Values estimated by a neural network for possibly hypothetical materials (not simulated directly).

## CsLaSc3Mn2Ni5As10 (space group C2/m)
ML-r2SCAN results
formation energy per atom: -0.84 eV atom⁻¹

## monoclinic Tl4Ni7(PO4)6(20-1) surface (space group Cm, monoclinic)
ML-r2SCAN+U results
ionisation energy: 6.01 eV

## orthorhombic KAg2NbSe4 (space group Ama2, orthorhombic)
ML-r2SCAN+rVV10 results
remark: without LO-TO splitting
top zone-centre optical mode: 309 1/cm

## Ra2YCr3O8 (space group P4/mmm)
ML-r2SCAN+U results
intraband plasma frequency: 1.64 eV

## monoclinic FrCaHgAlS4(010) surface (space group Pc, monoclinic)
ML-r2SCAN results
ionisation energy: 5.26 eV

## tetragonal K3RuF7 (space group P4/mbm, tetragonal)
ML-r2SCAN+U results
remark: without LO-TO splitting
top zone-centre optical mode: 618 1/cm

## NbCd3GaGe3 (space group Im-3m)
ML-r2SCAN results
shear modulus: 27.5 GPa

## melt-quenched amorphous Ge28P7S34Se31
ML-r2SCAN+rVV10 results
remark: a learned potential made the glass
density ρ: 3.32 g cm⁻³

## monoclinic gadolinia (space group C2/m, monoclinic), V_Gd, in the growth that favours it most
ML-r2SCAN with HSE06 band edges results
remark: further charges may be stable
defect formation energy at mid-gap: 0.71 eV

## CaPbV2O8 (space group P4122)
ML-r2SCAN+U and HSE06 results
ε(0): 11.7

## monoclinic Dy4MgS7 (space group C2/m, monoclinic)
ML-r2SCAN+rVV10 results
effective mass of electrons: 0.48 m₀

## interface between CuAu (101) and rock salt-type VN (110)
ML-r2SCAN+rVV10 results
remark: this method failed a lab check
interfacial work of separation: 2.44 J/m2

## InP (110)/InGaP2 (100) [zincblende (110)] junction
ML-r2SCAN+rVV10 with HSE06 band edges results
ΔEv (InP relative to InGaP2): -0.12 eV

## triclinic W3TeO12 (space group P1, triclinic)
ML-r2SCAN+U results
ε(0): 48.7

## MgSiIn5 (space group P4/mmm)
ML-r2SCAN results
predicted band gap Eg: 0.00 eV

## Be3Nb6CuRuRh (space group P1)
ML-r2SCAN results
intraband plasma frequency: 2.93 eV

## orthorhombic barium metaniobate (space group Pmma, orthorhombic)
ML-HSE06 results
predicted band gap Eg: 3.39 eV

## interface between Pb (111) and X2 oxyorthosilicate-type Y2SiO5 (−111)
ML-r2SCAN+rVV10 with HSE06 band edges results
electron injection barrier: 2.93 eV

## monolayer Sb2Te3 on Pt3Sn(111)
ML-r2SCAN+rVV10 with HSE06 band edges results
remark: this method failed a lab check
electron injection barrier: -0.02 eV

## monoclinic InGaTiO5 (space group P21/c, monoclinic)
ML-r2SCAN results
ε∞ (r2SCAN): 4.46

## AgClO4·H2O (space group Pbca), (100) surface, from the bulk band edges
ML-r2SCAN results
ionisation energy: 6.90 eV

## tetragonal Tl2CoSnTe4 (space group I-42m, tetragonal)
ML-r2SCAN+rVV10, with PBEsol+U's ε∞ results
ε(0): 33.4

## hexagonal Ca3InN3 (space group P63/mmc, hexagonal), V_N, in the growth that favours it most
ML-r2SCAN with HSE06 band edges results
remark: further charges may be stable
defect formation energy at mid-gap: -0.16 eV

## monoclinic NaLiY2Mo4O16 (space group P2/c, monoclinic)
ML-r2SCAN results
remark: without LO-TO splitting
top zone-centre optical mode: 941 1/cm

## cubic RbY3F10 (space group Fm-3m, cubic)
ML-HSE06 results
electronic contribution to the dielectric constant: 2.28

## Rb2CuScCl6 (space group Fm-3m)
ML-r2SCAN+rVV10 results
effective hole mass: 2.42 m₀

## AlAs1−xPx (x = 0.375)/GaAs1−xSbx (x = 0.25) heterojunction (substrate: GaAs0.875P0.125(001))
ML-HSE06 + SOC results
remark: this method failed a lab check
ΔEv (AlAs0.625P0.375 relative to GaAs0.75Sb0.25): -1.18 eV

## a-Si36Y64 (mass density 3.189 g cm⁻³)
ML-r2SCAN+rVV10 results
remark: a learned potential made the glass
E_form: -0.24 eV atom⁻¹

## double-layer Fe(OH)2
ML-r2SCAN+rVV10 results
remark: this method failed a lab check
work of adhesion: 0.590 J/m2

## Li2Te (110)/Te (10-10) junction
ML-r2SCAN+rVV10 with HSE06 band edges results
ΔEv (Li2Te relative to Te): -0.65 eV

## monoclinic Pb3GeO5 (space group P21, monoclinic), C_O
ML-r2SCAN with HSE06 band edges results
remark: further charges may be stable
charge-state transition level (+/0) referenced to the VBM: 1.72 eV

## SiO2/SiGe interface
ML-r2SCAN with hybrid band edges, after melting in r2SCAN results
remark: this method failed a lab check
ΔEc (barrier for electrons): 3.63 eV